| formula | case | theory | ionization potential [eV] |
|---|---|---|---|
| β-AlLiH4(112) slab | from the bulk band edges | ML-HSE | 7.52 |